If I recall correctly, Rb2.98Cs0.02GaTe3 (P21/c, No. 14) has an ML-estimated thermal conductivity of 0.51 W m⁻¹ K⁻¹.